Estimates, from a fitted model

Each compound, then its ML-estimated formation enthalpy [eV atom⁻¹]
Pb₅Th: -0.27
NaAmCl2O5: -1.31
Pu3CuSe7: -1.39
NiPu₅Te₃: -1.08
Ga₄ThO₈: -2.66
InPaCa₂O₆: -3.19
CaO₄U: -3.44
RuTh: -0.51
cubic Tl₂PuNaCl₆ (Fm-3m): -1.85
Co₃Np₃Se₈: -1.10
Re₂Pu₃La₆Sr₃O₂₅: -3.30
orthorhombic UP₂O₈ (Pnma): -2.74
Cs1.7K0.3NaPuCl6: -2.37
Cr₂Th: 0.04
ThB₅: -0.57
Cr₁₁U₄S₂₂: -1.21